Neural-network predictions for known or invented materials (not calculations):

Ba5O14P3 in #176 (absolute temperature 300 K) was studied in ML-DFT (r2SCAN), where its tunnelling contribution as a percentage of thermal conductivity equals 29.5. NbCoCa2O6 in #14 (absolute temperature 300 K) was studied in ML-DFT (r2SCAN), where its tunnelling contribution as a percentage of thermal conductivity equals 8.3. LaHS in P63/mmc (at 300 K) was studied in ML-DFT (r2SCAN), where its tunnelling contribution as a percentage of thermal conductivity equals 0.9. CdTbCsS3 in #63 (absolute temperature 300 K) was studied in ML-r2SCAN+rVV10, where its tunnelling contribution as a percentage of thermal conductivity equals 5.1. Within ML-DFT (r2SCAN), FrTiO5P in #62 (absolute temperature 300 K) is found to have a tunnelling contribution as a percentage of thermal conductivity of 18.9. Within ML-DFT (r2SCAN), InNd2N3 in #62 (absolute temperature 300 K) is found to have a tunnelling contribution as a percentage of thermal conductivity of 12.2. UCdBa2O6 in #14 (absolute temperature 300 K) was studied in ML-DFT (r2SCAN), where its tunnelling contribution as a percentage of thermal conductivity equals 20.4. Within ML-DFT (r2SCAN), Hf3ScF15 in #5 (absolute temperature 300 K) is found to have a tunnelling contribution as a percentage of thermal conductivity of 36.6. Within ML-r2SCAN+U, PdSrO3 in #148 (absolute temperature 300 K) is found to have a tunnelling contribution as a percentage of thermal conductivity of 5.0. Within ML-DFT (r2SCAN), CuMg2P2 in #156 (absolute temperature 300 K) is found to have a tunnelling contribution as a percentage of thermal conductivity of 12.9. TeTi(PO4)2 in P21/m (at 300 K) was studied in ML-r2SCAN+U, where its tunnelling contribution as a percentage of thermal conductivity equals 12.3. PtLaKO3 in #12 (absolute temperature 300 K) was studied in ML-DFT (r2SCAN), where its tunnelling contribution as a percentage of thermal conductivity equals 7.0. HoAsSe in Pnma (at 300 K) was studied in ML-DFT (r2SCAN), where its tunnelling contribution as a percentage of thermal conductivity equals 2.3. Within ML-DFT (r2SCAN), Pr4Li5Si4O16F in #82 (absolute temperature 300 K) is found to have a tunnelling contribution as a percentage of thermal conductivity of 21.5. Within ML-r2SCAN+U, SiTaMoO6 in P42nm (at 300 K) is found to have a tunnelling contribution as a percentage of thermal conductivity of 3.4. Within ML-r2SCAN+rVV10, lanthanum oxide bromide in #129 (absolute temperature 300 K) is found to have a tunnelling contribution as a percentage of thermal conductivity of 1.7. Ga2YCs3Te4O2 in #5 (absolute temperature 300 K) was studied in ML-r2SCAN+rVV10, where its tunnelling contribution as a percentage of thermal conductivity equals 12.0. Within ML-r2SCAN+rVV10, ScAsS4 in #23 (absolute temperature 300 K) is found to have a tunnelling contribution as a percentage of thermal conductivity of 6.8. Within ML-DFT (r2SCAN), Ti3SrO4F6 in #225 (absolute temperature 300 K) is found to have a tunnelling contribution as a percentage of thermal conductivity of 32.2. Ag6Mn5 in R-3c (at 300 K) was studied in ML-DFT (r2SCAN), where its tunnelling contribution as a percentage of thermal conductivity equals 13.6. CoBaTeO5 in #15 (absolute temperature 300 K) was studied in ML-r2SCAN+U, where its tunnelling contribution as a percentage of thermal conductivity equals 5.8. Within ML-r2SCAN+U, Ce2CaO4 in #62 (absolute temperature 300 K) is found to have a tunnelling contribution as a percentage of thermal conductivity of 23.1. SnCo2As2O8 in #148 (absolute temperature 300 K) was studied in ML-r2SCAN+U, where its tunnelling contribution as a percentage of thermal conductivity equals 10.0. NiCd2Al6S3O22 in #2 (absolute temperature 300 K) was studied in ML-DFT (r2SCAN), where its tunnelling contribution as a percentage of thermal conductivity equals 17.1. Within ML-DFT (r2SCAN), IrIn6O12 in #148 (absolute temperature 300 K) is found to have a tunnelling contribution as a percentage of thermal conductivity of 14.7. MnPbBaO4 in #107 (absolute temperature 300 K) was studied in ML-r2SCAN+U, where its tunnelling contribution as a percentage of thermal conductivity equals 14.5. cadmium cobaltite spinel (absolute temperature 300 K) was studied in ML-DFT (r2SCAN), where its tunnelling contribution as a percentage of thermal conductivity equals 2.3. Within ML-DFT (r2SCAN), IrSi3P3 in #59 (absolute temperature 300 K) is found to have a tunnelling contribution as a percentage of thermal conductivity of 0.1. Within ML-r2SCAN+U, Ba4SbPO in I4mm (at 300 K) is found to have a tunnelling contribution as a percentage of thermal conductivity of 19.3. Within ML-DFT (r2SCAN), CdCaSi2O6 in #51 (absolute temperature 300 K) is found to have a tunnelling contribution as a percentage of thermal conductivity of 14.1. VZrSi2O7 in #5 (absolute temperature 300 K) was studied in ML-r2SCAN+U, where its tunnelling contribution as a percentage of thermal conductivity equals 4.5. Within ML-DFT (r2SCAN), Ba6IrO12 in R-3 (at 300 K) is found to have a tunnelling contribution as a percentage of thermal conductivity of 17.9.